Machine-learning estimates for possibly hypothetical materials (not simulated directly)

Ni3Si in contact with InGaAs2 (110)
functional: ML-r2SCAN with HSE06 band edges
remark: this method failed a lab check
n-type barrier height: -0.13 eV

VB on Ge(111)
functional: ML-r2SCAN with HSE06 band edges
remark: this method failed a lab check
n-type barrier height: 0.63 eV